# Estimates from a network trained on simulations (not calculations)

With ML-r2SCAN+rVV10, we obtain for Ba2Sr4As3P [I4/mmm] a heat of formation of -1.27 eV per atom.
With ML-DFT (r2SCAN), we obtain for NdHfO2N [Pnma] (at 300 K) a lattice thermal conductivity κl in the absence of isotopic disorder of 4.6 W m⁻¹ K⁻¹.